Values estimated by a neural network for known or invented materials (not calculations).

crystal, theory, interfacial energy γ [J/m²]
VRh on β-Ga2O3(100), ML-r²SCAN, 0.34